These calculated values have been blurred a little, so none is exact.

Modelling substitutional Bi on the N site at the In0.25Ga0.75N/GaN(0001) interface (2.85×10¹⁴ per cm²) with approximate r²SCAN, one finds that the partition energy (inside In0.25Ga0.75N less inside GaN) is about -0.67 eV.
The short answer is that the approximate r²SCAN partition energy (inside Si0.5Ge0.5 less inside Si) for an interfacial Sn_Ge or Sn_Si defect in the Si0.5Ge0.5/Si(111) heterostructure (1.95×10¹⁴ per cm²) (remark: the alloy is an ordered stand-in) is 0.06 eV.
Going by approximate r²SCAN, the partition energy (inside Al0.5Ga0.5As less inside GaAs) for substitutional P on the As site at the Al0.5Ga0.5As/GaAs(001) interface (1.56×10¹⁴ per cm²) should be about -0.08 eV.
We report the approximate HSE06 partition energy (inside Si0.75Ge0.25 less inside Si) for O as an interstitial at the interface of Si0.75Ge0.25 on Si(001) (1.69×10¹⁴ per cm²) (remark: the alloy is an ordered stand-in; a nearly equal site gives another shift) as 0.1 eV.
The table lists the approximate HSE06 partition energy (inside Si0.5Ge0.5 less inside Ge) for bismuth replacing germanium or silicon at the interface of Si0.5Ge0.5 grown on (001)-oriented germanium (1.55×10¹⁴ per cm²) (remark: the alloy is an ordered stand-in) as about -0.21 eV.
Next is Na_i at the Ge/Si0.25Ge0.75(001) heterointerface (1.59×10¹⁴ per cm²) (remark: the alloy is an ordered stand-in), where approximate HSE06 puts the partition energy (inside Ge less inside Si0.25Ge0.75) at about 0.13 eV.
The entry for Sn replacing Ga or In at the interface of In0.25Ga0.75N grown on GaN(0001) (2.85×10¹⁴ per cm²) records the approximate HSE06 partition energy (inside In0.25Ga0.75N less inside GaN) as about -0.1 eV.
When Cu as an interstitial at the interface of In0.5Al0.5As on In0.5Ga0.5As(001) (1.44×10¹⁴ per cm²) is treated with approximate HSE06, the partition energy (inside In0.5Al0.5As less inside In0.5Ga0.5As) is 0.09 eV.
In the approximate r²SCAN description of Mg_Ge or Mg_Si at the Ge/Si(001) interface (1.69×10¹⁴ per cm²), the partition energy (inside Ge less inside Si) is -1.08 eV.
